Properties predicted by machine learning for possibly hypothetical materials (not calculations).

| Compound | Functional | Interfacial energy [J/m2] |
|---|---|---|
| LuSi on top of Ge(110) | ML-r2SCAN meta-GGA | 0.16 |
| WB2 on In2AsP(110) | ML-r2SCAN meta-GGA | 1.73 |
| TiIr on top of AlAs(001) | ML-r2SCAN meta-GGA | 0.87 |
| TaB2 on α-Ga2O3(0001) | ML-r2SCAN meta-GGA | 0.29 |
| TiAl2 on top of AlSb(110) | ML-r2SCAN meta-GGA | 1.23 |
| Ti3Pt on top of β-Ga2O3(001) | ML-r2SCAN meta-GGA | -3.09 |
| LaPd3 on AlGaAs2(001) | ML-r2SCAN meta-GGA | 0.11 |
| NbB2 on top of GaP(110) | ML-r2SCAN meta-GGA | 1.13 |
| Pd3B on top of diamond(111) | ML-r2SCAN meta-GGA | 3.74 |
| ZrH on top of ZnTe(110) | ML-r2SCAN meta-GGA | 0.16 |
| Hf2Au on CdTe(110) | ML-r2SCAN meta-GGA | 0.56 |
| TaCo2Ga on top of β-Ga2O3(100) | ML-r2SCAN meta-GGA | 1.70 |
| In on top of CdZnTe2(110) | ML-r2SCAN meta-GGA | 0.08 |
| V5Si3 on top of BAs(001) | ML-r2SCAN meta-GGA | 1.72 |
| Ti3Au on top of AlN(0001) | ML-r2SCAN meta-GGA | 1.80 |
| ZrRu on top of GaP(001) | ML-r2SCAN meta-GGA | 0.54 |